Estimates, from a fitted model

# ML-estimated band gap E_g [eV]; ML-estimated volume per atom [Å³/atom]; ML-estimated melting temperature [K]; ML-estimated Debye temperature [K]; ML-estimated isotropic shear modulus [GPa]
Cmcm KYCdSe3: 2.5 28.4 1338 195 16.6
CsAsS₆: 2.4 27.7 658 172 7.2
MnIn₄S₂Cl₁₀: 3.2 25.1 715 182 11.2
AgBiSe₁.₉O₀.₁: 0.47 24.5 1007 170 18.7
Na₂Si₂Hg₃Se₈: 2.3 26.5 868 155 11.5
Sr₁.₈₈Ca₀.₁₂GaNbO₆: 3.8 12.25 2064 464 72
Ho₀.₄₅Eu₂.₅₅Mn₂O₇: 1.6 12.40 1944 398 64
Na₂HgI₄: 2.8 39.6 568 89.0 3.91
O₆SbSmSr₂: 4.0 14.44 2396 446 69
P2₁/c KFeCuN₂O₈: 2.4 13.07 799 320 18.6
Nd₀.₈Er₀.₂VO₄: 3.5 14.17 1964 398 45.2
Hf0.9Cu0.1S2: 1.6 21.8 1708 254 28.5
Ag₂CdSnS₄: 1.8 24.2 1163 204 15.1
Sr2TeMoO7: 3.8 15.57 1438 299 26.9
Gd2HoNbO7: 4.0 13.43 2262 428 76
I4₁/a Pb₀.₃₆₈Sn₀.₀₃₂Ca₀.₃Sr₀.₃MoO₄: 3.6 14.12 1474 317 31.9
CsCd₄Ga₅Te₁₁.₆O₀.₄: 1.6 32.5 1034 159 14.1
RbSc2F7: 9.3 14.69 1305 411 36.9
AgBaMnSi2O6F: 3.8 13.77 1406 371 36.7
Ba0.3528Sr1.4112H2.529I: 3.1 21.6 1101 238 20.3
R-3m Mg4AgAs3: 1.3 21.4 1432 319 33.4
LaVZn₂O₆: 2.9 12.66 1450 387 42.3
Pnma Ho₀.₉₆Yb₀.₀₄ScO₃: 5.6 12.20 2456 518 92
MgNi3S3.4Te0.6: 0.55 16.52 1279 322 34.2